Surrogate-model predictions

Compound & Method & Work of interfacial separation [J m-2] \\
\hline
film of BeSiN$_{2}$(100) on SnSe(100) [Pnma] & estimated r2SCAN+rVV10 & 1.44 \\